Estimated by a model fitted to DFT

surrogate r²SCAN+rVV10 gives ZnRh2O4 (110) on a TaRuSb (110) substrate an interface separation energy of 3.4 J/m². surrogate r²SCAN+rVV10 gives Pnma PtGe(101) on Pm-3m VRh3(110) an interface separation energy of 3.9 J/m². surrogate r²SCAN+rVV10 predicts that Cu (111) on a ScGe (111) substrate has an interface separation energy of 2.4 J/m². surrogate r²SCAN+rVV10 gives RbYS2 (10-11) on a Li2Te (111) substrate an interface separation energy of 0.4 J/m².